Machine-learning estimates, not calculations

surrogate DFT (r2SCAN) run on monoclinic hafnium oxide, diffusion of interstitial Ru, q=+1 finished: migration barrier = 3.13 eV